Within ML-DFT (r2SCAN), AuLa2Y (Pmc21) is found to have a formation enthalpy of -0.5 eV per atom.